Estimated by a model fitted to DFT

Q: What does surrogate r2SCAN+rVV10 give for the cubic SrO(100)/trigonal Pr₂O₂S(0001) interface?
A: The work of separation is 0.7 J/m^2.

Q: What does surrogate r2SCAN+rVV10 give for Os(0001) on RuO2(110) (rutile structure) (remark: this method has passed no lab check, and failed one on pairs that react)?
A: The work of separation is 2.5 J/m^2.